| formula | space group | system | theory | γ_surf [J m⁻²] |
|---|---|---|---|---|
| CsC4 | #166 | (21-31)-oriented surface | ML-DFT (r2SCAN) | 0.25 |
| BaAg2GeS4 | C2221 | (011) surface | ML-DFT (r2SCAN) | 0.41 |
| LaGa3Te6 | #163 | (11-21)-oriented surface | ML-r²SCAN+rVV10 | 0.39 |
| Sr2LaSb3 | #139 | (103)-oriented surface | ML-DFT (r2SCAN) | 0.52 |
| Ta3Ni | #223 | (100)-oriented surface | ML-DFT (r2SCAN) | 2.77 |
| CaCo(CO3)2 | #2 | (1-11)-oriented surface | ML-r²SCAN+U | 0.53 |
| MoO2I2 | #15 | (100)-oriented surface | ML-r²SCAN+D4 | 0.11 |
| Fr2BeSnSe4 | C2/c | (001) surface | ML-r²SCAN+rVV10 | 0.27 |